Rough figures, taken from calculations and perturbed at random

approximate HSE predicts that Ge on Zr's site next to Nb on Zr's site in monoclinic ZrO2 (P21/c) has a pair binding energy (Ge_{Zr}′′ + Nb_{Zr}^× ⇌ (Ge_{Zr}-Nb_{Zr})′′, positive = bound) of 0.26 eV.
approximate r²SCAN gives vacancy-assisted diffusion of substitutional carbon on oxygen sites in HfSiO4 (I4_1/amd, #141) (zircon-type, net charge 0) (remark: In r2SCAN a form with the empty site further from the guest, or the host further rearranged, lies up to 0.8 eV below the lowest compact form) a ΔEm ([1 0 0] direction) of 1.73 eV.